Formula  Theory  Remark  Work of separation [J/m²]
calcium hexaboride-type lanthanum hexaboride (111)–palladium (111) interface  ML-r2SCAN+rVV10  this method failed a lab check  3.05